Estimates, from a fitted model

Columns: ML-estimated enthalpy of formation [eV/atom]; ML-estimated rigidity [GPa]
cobalt nickel manganese oxide Co0.25Ni2.147Mn0.588O4 = -1.5 67
Fe2HO5V = -1.8 46
Ba2TiSn2S2O12 = -2.3 30
calcium zirconium nitride Ca4ZrN4 = -1.3 48
calcium mercury nitride Ca2HgN2 = -0.67 42
LiBCl4 = -1.5 5.1
La-Ru-Pb compound La26Ru8Pb9 = -0.57 20
Rb2Na0.95Li0.05GdCl6 = -2.4 11